# A fitted model's guesses (not simulated directly)

Crystal; Space group; Theory; Estimated band gap [eV]
Fe₃Co₁₅Cu₁₂Si₂ (iron cobalt copper silicide); P6̄m2; ML-DFT (r2SCAN); 0.00